Approximate values: calculated results with some random noise added.

The approximate HSE06 number for the interstitial site energy in the bulk-like region of Ge, referenced to the main interfacial site of F as an interstitial at the interface of Si0.5Ge0.5 on Ge(001) (1.55×10¹⁴ per cm²) (remark: the alloy is an ordered stand-in) is about 0.3 eV.
We consider Pt_Si–C_Si in diamond cubic Si (Fd-3m), for which the approximate r2SCAN E_bind (C_Si^{0} + Pt_Si^{1-} → (C_Si–Pt_Si)^{1-}, positive if bound) is about 0.75 eV.
As for Be_Ge or Be_Si at the Si0.5Ge0.5/Si(001) interface (0.84 x 10^14 cm^-2) (remark: the alloy is an ordered stand-in), the E_seg (from bulk Si) with approximate r2SCAN comes out at -0.62 eV.
The approximate HSE06 data give the E_bind (neutral pair from neutral constituents, positive if bound) for Be on Ga's site next to Ga on As's site in zinc-blende GaAs (F-43m) as 0.72 eV.
If approximate r2SCAN is used for the interface of Si on Si0.75Ge0.25(001) (remark: the alloy is an ordered stand-in), the resulting VBO (Si − Si0.75Ge0.25) is 0.0 eV.
As for the 2D heterostructure ZrNI/W0.25Mo0.75S2 (remark: this method failed a lab check: barrier for holes), the VBO (Mo0.75W0.25S2 − ZrNI) with approximate r2SCAN+rVV10 with HSE06 band edges comes out at about -0.96 eV.
The barrier to migration in the [2 1 1] direction obtained with approximate r2SCAN for Pt_i diffusion in rhombohedral LiTaO3 (net charge 0) is about 0.7 eV.
Note that the approximate r2SCAN E_seg at the most stable site for the Tc impurity in Ru at T = 600 K is about 0.05 eV.
When Na on Zn's site next to a vacancy of S in zinc-blende ZnS (F-43m) is treated with approximate HSE06, the metastable (0/1−) charge transition level above the VBM is about 0.81 eV.
Going by approximate HSE06, the E_seg (from bulk Si) for In_Ge or In_Si at the Si0.5Ge0.5/Si(001) interface (1.69 x 10^14 cm^-2) (remark: the alloy is an ordered stand-in) should be about -0.4 eV.
With the approximate HSE06 functional, the (2−/3−) charge transition level above the VBM for O_i–Ti_Zr in monoclinic ZrO2 (remark: the host may rearrange around Ti_Zr–O_i(-3)) works out to about 4.12 eV.
